Surrogate-model predictions

With ML-r2SCAN+rVV10, we obtain for Pm-3n V3Sn(110) on P6/mmm NbAu2(10-11) a work of separation of 4.35 J/m².
With ML-r2SCAN+rVV10, we obtain for the Im-3m niobium(110)/Im-3m potassium(110) interface a work of separation of 0.83 J/m².